Surrogate-model predictions

1. Sr(111) bonded to Mo-terminated Mo3Si(110) (A15 type): ML-estimated r2SCAN+rVV10 (remark: this method has passed no lab check, and failed one on pairs that react) separation work 2.26 J/m^2
2. La(0001) (P63/mmc)/CuAlO2(11-20) (R-3m) stack: ML-estimated r2SCAN+rVV10 (remark: this method failed a lab check: work of separation) ideal work of separation (W_sep) 1.61 J/m^2
3. YGa2(0001) (P6/mmm)/HfB2(0001) (P6/mmm) stack: ML-estimated r2SCAN+rVV10 ideal work of separation (W_sep) 4.12 J/m^2
4. HfTe2(0001) (P-3m1)/Cu3Al(100) (Pmmn) stack: ML-estimated r2SCAN+rVV10 ideal work of separation (W_sep) 0.77 J/m^2